a-Se-Ge (24 at.% Ge, balance Se); an ML model of a learned potential; density 3.9 g/cm³